Rough figures, taken from calculations and perturbed at random.

Estimated change in electron Schottky barrier height for B for Si in plane 2 (site 1, with 1 Ge and 3 Si as neighbours) at a contact of amorphous Ti0.50(Si,Ge)0.50 on Si0.5Ge0.5, sample 13 (approximate HSE06 (VASP, unrelaxed, k points: 2)): 0.37 eV.
Approximate HSE06 (Ansatz, unrelaxed, spin orbit: False) | the Sb-on-Si defect in atomic layer 3 (site 1, next to 4 Si atoms) of the Si/amorphous Ti₀.₅₀Si₀.₅₀ junction, sample 17 | change in electron Schottky barrier height | about -0.55 eV
Evaluating the change in electron Schottky barrier height for P for Si in plane 1 (site 4, with 1 Ni and 4 Si as neighbours) at a contact of amorphous Ni0.50Si0.50 on Si, sample 3 with approximate r2SCAN (Ansatz, on VASP's structure) gives about -0.37 eV.
For the Sn-on-Si defect in atomic layer 4 (site 1, next to 4 Si atoms) of the Si/amorphous Hf₀.₅₀Si₀.₅₀ junction, sample 4, the approximate HSE06+SOC change in electron Schottky barrier height is -0.01 eV.
With the approximate r2SCAN (Ansatz, unrelaxed) functional, the change in electron Schottky barrier height for sample 4 of the junction between amorphous Ti₀.₅₀(Si,Ge)0.50 and the underlying Si₀.₅Ge₀.₅ with one B atom in an interstice of the film (site 3, coordination shell of 1 Ti, 2 Ge and 1 Si) works out to -0.01 eV.
Property: change in electron Schottky barrier height; system: the sulfur impurity occupying germanium site 5 in plane 4, surrounded by 1 Ge and 3 Si, at an amorphous Ti₀.₅₀(Si,Ge)0.50 contact on Si₀.₅Ge₀.₅ (wide sample 3); approximate r2SCAN (VASP, relaxed) value: -0.4 eV.
For reference, the approximate HSE06+SOC change in electron Schottky barrier height for the Sb-on-Si defect in atomic layer 3 (site 1, next to 4 Si atoms) of the Si/amorphous Ti₀.₅₀Si₀.₅₀ junction, sample 17 is -0.51 eV.
